# Machine-learning estimates for possibly hypothetical materials (not first-principles results)

a Mn$_{2}$Fe$_{7}$Si$_{3}$(10$\bar{1}$1) slab (P$\bar{3}$m1) was studied in ML-r²SCAN, where its WF equals 4.1 eV. Within ML-r²SCAN, a Mn$_{8}$Ir(001) slab (I4/mmm) is found to have a WF of 3.8 eV. a TaCuSi$_{2}$(112) slab (P4/nmm) was studied in ML-r²SCAN+rVV10, where its WF equals 4.7 eV. a TaPtTe$_{5}$(111) slab (Cmcm) was studied in ML-r²SCAN+rVV10, where its WF equals 4.9 eV.